Machine-learning estimates, not calculations

{"compound": "hexagonal LaGa₂ (101̄2) deposited on PbFCl-type NdSF (001)", "method": "ML-r2SCAN+rVV10", "remark": "this method failed a lab check: work of separation", "ideal work of separation (W_sep) [J m-2]": 1.3}
{"compound": "trigonal MgBr₂ (0001) deposited on orthorhombic SrZnO₂ (001)", "method": "ML-r2SCAN+rVV10", "ideal work of separation (W_sep) [J m-2]": 0.37}
{"compound": "Pb (111) on top of β-YF3-structured YF₃ (010)", "method": "ML-r2SCAN+rVV10", "remark": "this method failed a lab check: a work of adhesion's change between two substrates", "separation work [J m-2]": 0.26}
{"compound": "rhombohedral B (011̄2) deposited on rhombohedral BaTiF₆ (011̄2)", "method": "ML-r2SCAN+rVV10", "ideal work of separation (W_sep) [J m-2]": 1.42}